Q: What does ML-r²SCAN+rVV10 give for AuGeNaS3 [C2/m, No. 12]?
A: The hole mass is 0.86 m_e.

Task: estimate the ML-r²SCAN+rVV10 result for BiGaS6Sc2 [P2_1/m, No. 11].
Answer: hole mass 1.22 m_e